Estimates, from a fitted model

# ML-estimated highest phonon frequency [cm⁻¹]; ML-estimated average atomic volume [Å³ per atom]; ML-estimated room-temperature thermal conductivity [W/(cm K)]; ML-estimated formation enthalpy [eV/atom]; ML-estimated Debye temperature [kelvin]
MgV4FeO12 | 948 13.31 0.029 -2.4 460
Rb8Ir3Br20 | 229 32.7 0.0060 -1.2 115
InSb0.1P0.9 | 324 26.2 0.14 -0.32 286
LaNbS4 | 416 22.8 0.013 -1.6 282
Mn2CoWO6 | 774 11.21 0.026 -2.0 408
Ca2CuTeO6 | 751 11.79 0.031 -2.2 458
Na4MgP2 | 367 25.4 0.024 -0.56 335
RbCd0.92Mn0.08I3 | 164 40.6 0.0038 -1.1 112
Cs2H | 412 49.8 0.046 -0.15 83.7
C3Cl | 2017 15.56 0.08 0.12 260
Rb2LiP0.99Cr0.01F6 | 751 16.18 0.010 -2.9 228
Cd2P2Se5S | 511 24.4 0.012 -0.43 180
NaInSiO4 | 966 12.05 0.037 -2.5 491
Ba3Al2Ge3 | 328 30.1 0.022 -0.58 229
Pt0.95Ge0.05 | 197 15.15 0.34 0.00 224
KAl8 | 363 20.5 0.31 -0.04 409
H9CSe5Br2 | 2808 16.88 0.010 -0.13 166
SmPd2O4 | 619 12.32 0.057 -1.8 385
NaGaH2CO5 | 3116 10.15 0.017 -1.7 438
CuIr0.5Pt0.5O3 | 697 10.81 0.067 -0.76 327
K2Fe6CuO11 | 786 12.59 0.039 -1.7 427
PbSnTeO6 (P-31c, No. 163) | 689 14.50 0.034 -1.5 325
C8CrNiPO8 | 2060 16.30 0.043 -0.8 354
Zn0.98S0.02O | 585 12.10 0.21 -1.8 422